Values estimated by a neural network for materials that may not exist.

Calculations on ordered Mg0.5Cd0.5BeTe2 in Pc with ML-DD-RSH-CAM with spin-orbit coupling yield an estimated bandgap of 2.97 eV.
Calculations on the thallium vanadium chloride TlVCl6 in P-31m with ML-HSE06 hybrid DFT yield an estimated bandgap of 1.56 eV.
With ML-HSE06 hybrid DFT, we obtain for SrCdGeS4 in Ama2 an estimated bandgap of 3.41 eV.
Calculations on Ag5VPo4Cl2 in Amm2 with ML-HSE06 hybrid DFT yield an estimated bandgap of 0.10 eV.